# Predictions of a model fitted to DFT for real and hypothetical materials (not simulated directly)

When Au$_3$Cs$_2$RbTe$_7$TiTm (P3, No. 143) is calculated with ML-HSE06 (remark: 4f levels left out), the estimated least direct gap with spin-orbit coupling is 1.22 eV.
We ran ML-r2SCAN+U on LaMnO$_5$Ta (Cmc2$_1$, No. 36) and found that its lead of parallel spins over the best other order is -12 meV per magnetic atom.
When Ba$_2$Ca$_4$S$_9$Sn$_3$ (P2$_1$3, No. 198) is calculated with ML-r2SCAN+rVV10, the Debye temperature is 259 K.
When HfO$_5$Sc$_2$ (Cmc2$_1$, No. 36) (calculated at 300 K) is calculated with ML-r²SCAN, the lattice thermal diffusivity is 4.7 mm²/s.
When HScTe (P6$_3$mc, No. 186) (calculated at 300 K) is calculated with ML-r2SCAN+rVV10, the lattice thermal conductivity in 100 nm grains is 4.4 W/(m K).
We ran ML-r2SCAN+rVV10 on Au$_2$MnSeY$_4$ (P2/m, No. 10) and found that its universal anisotropy index is 0.60.
When B$_4$NSc$_2$Ti (R$\bar{3}$m, No. 166) is calculated with ML-r²SCAN, the density is 4.20 g/cm³.
We ran ML-r²SCAN on Pd8Au (I4/mmm) and found that its absorption of a small sphere in water (700 to 1350 nm) is 3.08 μm²/μm³.